Estimates, from a fitted model

ML-estimated heat of formation [eV/atom]
Rh1 Te3: -0.37
Lu₀.₅O₃Yb₁.₅: -3.81
N6 Zn1: 0.52
VZn2: -0.10
Ti3Ag2: -0.03
samarium trihydride (SmH₃): -0.61
ordered Ti₀.₅Zr₀.₅CaSiO₅: -3.38
Br3 Ca1 K1 [Pnma]: -2.27